Properties predicted by machine learning for possibly hypothetical materials (not first-principles results).

crystal; functional; remark; formation energy [eV/atom]
amorphous tantalum aluminum lanthanum oxide (Ta0.5Al0.31La0.19O2); ML-r2SCAN; a learned potential made the glass; -3.2
amorphous aluminum silicon oxide (Al0.76Si0.24O1.62); ML-r2SCAN; a learned potential made the glass; -3.1